Typical ML-estimated θ_D of Ta₂V₂Si₂: 440 K
At 300 K, ZnCu₂Si₀.₄₇Sn₀.₅₃Se₄ has an ML-estimated Debye characteristic temperature of 270 K.